monoclinic Li3Zn2Be8Sc3O16 in Pc / ML-r2SCAN / modulus of elasticity in shear 97 GPa